To the reader: each result here is what a machine-learned model estimates the named functional would give, not a calculation or measurement. Some random noise has been added.

For a zirconium–copper defect pair (Zr_i–Cu_i) in Si, we find the estimated HSE06 hybrid DFT association energy for neutral pair from neutral constituents (positive means attraction) to be 0.72 eV.
What does estimated r2SCAN meta-GGA give for the dopant segregation energy of the Ga-on-Ge substitution at the interface of Ge(111) with an overlayer of TiGe2 (C54) (remark: an idealized interface)? about -0.4 eV.
The estimated HSE06 hybrid DFT number for the binding energy for neutral pair from neutral constituents (positive = bound) of the Sb_{Si}–P_{C} pair in 4H-SiC is about 0.97 eV.
With exchange and correlation described by estimated r2SCAN+rVV10, the relaxed work of adhesion for an overlayer of Au(111) on TaSi2(11-21) with C at 6.1 atoms per nm² at the buried interface (remark: this method has passed no lab check, and failed one on pairs that react) is 2.1 J m⁻².
Based on estimated r2SCAN meta-GGA, the interface segregation energy for an interface between Y (hcp) and Si(111) containing the S_i defect (remark: an idealized interface) is estimated at -7.9 eV.
